Compound  Method  Remark  Density [g cm⁻³]
amorphous Bi85Nb15 oxide  ML-r2SCAN+rVV10  a learned potential made the glass  7.90
amorphous Ge19Se35Si22Te24  ML-r2SCAN+rVV10  a learned potential made the glass  4.16
amorphous SiZrOxNy (Si:Zr = 77:23, O:N = 67:33)  ML-r2SCAN+rVV10  a learned potential made the glass  3.26
amorphous Si0.45Mg0.44Al0.11O1.505  ML-r2SCAN+rVV10  a learned potential made the glass  2.76
amorphous Al0.47Si0.28La0.25O1.64  ML-r2SCAN+rVV10  a learned potential made the glass  3.88
amorphous Pb0.7P0.15Ca0.15O1.225  ML-r2SCAN+rVV10  a learned potential made the glass  7.06
amorphous Sb49Sn6Se45  ML-r2SCAN+rVV10  a learned potential made the glass  5.58
amorphous As30Te54S16  ML-r2SCAN+rVV10  a learned potential made the glass  5.02